Estimates for ideal, clean interfaces

tetragonal TiSb$_{2}$(101)/cubic YIr$_{2}$(110) | ML-r²SCAN+rVV10 | work of separation: 3.2 J/m²
cubic NdSe(100)/tetragonal GeO$_{2}$(100) | ML-r²SCAN+rVV10 (remark: this method failed a lab check: work of separation) | work of separation: 1.7 J/m²
cubic VN(100)/orthorhombic AlO$_{2}$H(100) | ML-r²SCAN+rVV10 (remark: this method failed a lab check: work of separation) | work of separation: 0.7 J/m²
CrB-type YSi(111)/In(101) interface | ML-r²SCAN+rVV10 (remark: this method has passed no lab check, and failed one on pairs that react) | work of separation: 1.3 J/m²
cubic TaIr$_{3}$(100)/tetragonal CuAu(101) | ML-r²SCAN+rVV10 | work of separation: 4 J/m²
cubic ScB$_{12}$(110)/rhombohedral Ti$_{2}$O$_{3}$(01$\bar{1}$2) | ML-r²SCAN+rVV10 | work of separation: 2.6 J/m²
trigonal Te(10$\bar{1}$0)/rhombohedral RbSmSe$_{2}$(10$\bar{1}$4) | ML-r²SCAN+rVV10 | work of separation: 0.4 J/m²
P21/c Co2Al9(001) on P4/mmm TiAl(110) | ML-r²SCAN+rVV10 | work of separation: 3.8 J/m²
fcc Co(100)/α-ThSiO$_{4}$(110) | ML-r²SCAN+rVV10 (remark: this method failed a lab check: work of separation) | work of separation: 1.2 J/m²
anti-CdI2-type Ta$_{2}$C(0001)/K(110) interface | ML-r²SCAN+rVV10 (remark: this method has passed no lab check, and failed one on pairs that react) | work of separation: 1 J/m²
cubic DyH$_{2}$(110)/ferroelectric orthorhombic HfO$_{2}$(100) | ML-r²SCAN+rVV10 (remark: this method failed a lab check: work of separation) | work of separation: 1.6 J/m²
chalcopyrite MgGeAs$_{2}$(001)/trigonal SrMg$_{2}$Bi$_{2}$(0001) | ML-r²SCAN+rVV10 | work of separation: 0.9 J/m²
hexagonal SrPd$_{5}$(10$\bar{1}$0)/L12 ScRh$_{3}$(100) | ML-r²SCAN+rVV10 | work of separation: 3.7 J/m²
orthorhombic RuB$_{2}$(001)/CsCl-type LiTl(111) | ML-r²SCAN+rVV10 | work of separation: 2.4 J/m²
Cmce CoGe2(110) on P6/mmm HfB2(0001) | ML-r²SCAN+rVV10 | work of separation: 4.7 J/m²
P63/mmc Hf(10-10) on R-3 Mo3Te4(10-11) | ML-r²SCAN+rVV10 | work of separation: 2.3 J/m²
α-Pa(110)/tetragonal Cr$_{5}$B$_{3}$(101) | ML-r²SCAN+rVV10 | work of separation: 5.3 J/m²
Fd-3m Fe3O4(111) on R-3c InF3(01-12) | ML-r²SCAN+rVV10 (remark: this method failed a lab check: work of separation) | work of separation: 1.3 J/m²
cubic Pd$_{3}$Sn(111)/hexagonal La$_{10}$Si$_{8}$O$_{3}$(10$\bar{1}$0) | ML-r²SCAN+rVV10 | work of separation: 2.5 J/m²
Sc(0001) on PtCoO2(01−12) (delafossite structure) | ML-r²SCAN+rVV10 (remark: this method has passed no lab check, and failed one on pairs that react) | work of separation: 4.3 J/m²
sinoite-type Si$_{2}$N$_{2}$O(010)/Nb(110) interface | ML-r²SCAN+rVV10 (remark: this method failed its lab check) | work of separation: 2.8 J/m²
cubic MgAg(100)/cubic HfW$_{2}$(111) | ML-r²SCAN+rVV10 | work of separation: 3.2 J/m²
Fm-3m Ac(111) on P63/m PrBr3(10-10) | ML-r²SCAN+rVV10 (remark: this method failed a lab check: work of separation) | work of separation: 0.6 J/m²
P63/mmc Ti2AlN(0001) on P63/mmc Pt2B(0001) | ML-r²SCAN+rVV10 | work of separation: 6.2 J/m²
orthorhombic GdAlO$_{3}$(100)/orthorhombic CaTiO$_{3}$(001) | ML-r²SCAN+rVV10 | work of separation: 3 J/m²
tetragonal Ni$_{2}$B(101)/hexagonal Tm(0001) | ML-r²SCAN+rVV10 | work of separation: 4.4 J/m²
tetragonal Mo$_{2}$B(001)/rhombohedral Ni$_{3}$S$_{2}$(10$\bar{1}$1) | ML-r²SCAN+rVV10 | work of separation: 3.9 J/m²
perovskite Ti$_{3}$AlC(111)/tetragonal WSi$_{2}$(110) | ML-r²SCAN+rVV10 | work of separation: 4.4 J/m²
rhombohedral RbLaO$_{2}$(0001)/cubic ErAuSn(110) | ML-r²SCAN+rVV10 | work of separation: 0.4 J/m²
NaTl-type LiGa(111)/rutile RuO$_{2}$(100) | ML-r²SCAN+rVV10 | work of separation: 2.6 J/m²
I4/mmm Cs2HgO2(101) on Pm-3m TlBr(110) | ML-r²SCAN+rVV10 | work of separation: 0.4 J/m²
cubic MgAu(110)/hexagonal ZnO(11$\bar{2}$0) | ML-r²SCAN+rVV10 (remark: this method failed a lab check: work of separation) | work of separation: 1.6 J/m²